Properties predicted by machine learning for possibly hypothetical materials (not simulated directly)

With ML-DFT (r2SCAN), we obtain for YRhCuSn2 (P2_1/m, #11) a lowest plasma frequency of 4.03 eV. Calculations on Zr4Nb8Sb2P (I4_1/a, #88) with ML-DFT (r2SCAN) yield a lowest plasma frequency of 2.07 eV. With ML-DFT (r2SCAN), we obtain for Sc3CoB7 (Cmcm, #63) a lowest plasma frequency of 1.90 eV. With ML-DFT (r2SCAN), we obtain for MoAu8Ga2 (C2/m, #12) a lowest plasma frequency of 3.41 eV.